# Values estimated by a neural network for materials that may not exist (not calculations)

[ML-DD-r²SCANH with spin-orbit coupling] YIn2Ga3O9 in P6_3cm, no. 185: DD-r²SCANH E_g(min. direct) − E_g(fundamental) = 0.022 eV
[ML-DD-r²SCANH with spin-orbit coupling] CdAlSbTe in Pmn2_1, no. 31: DD-r²SCANH E_g(min. direct) − E_g(fundamental) = 0.000 eV
[ML-DD-r²SCANH with spin-orbit coupling] In2SnGeBr6 in R3: DD-r²SCANH E_g(min. direct) − E_g(fundamental) = 0.050 eV
[ML-DD-r²SCANH with spin-orbit coupling] NbTaO5 in Pc, no. 7: DD-r²SCANH E_g(min. direct) − E_g(fundamental) = 0.071 eV
[ML-DD-r²SCANH with spin-orbit coupling] Ca2Zn7MoO11 in Fddd, no. 70: DD-r²SCANH E_g(min. direct) − E_g(fundamental) = 0.073 eV
[ML-DD-r²SCANH with spin-orbit coupling] RbKSi6As6 in Pmc2_1, no. 26: DD-r²SCANH E_g(min. direct) − E_g(fundamental) = 0.030 eV
[ML-DD-r²SCANH with spin-orbit coupling] YScO3 (yttrium scandate) in P6_3cm, no. 185: DD-r²SCANH E_g(min. direct) − E_g(fundamental) = 0.029 eV
[ML-DD-r²SCANH] HfAl8C7 in R-3m, no. 166: DD-r²SCANH E_g(min. direct) − E_g(fundamental) = 0.920 eV